Estimates for ideal, clean interfaces

Crystal, Theory, Remark, Work of separation [J/m^2]
P6/mmm TaB2(0001) on Fd-3m Si(100), ML-estimated r²SCAN+rVV10, this method failed a lab check: work of separation, 3.92